# Estimates from a network trained on simulations for materials that may not exist

[ML-r2SCAN+U] monoclinic Al3Fe2Co4O12 (#15): separation between the lowest conduction band and the next one of the same spin = 0.0 eV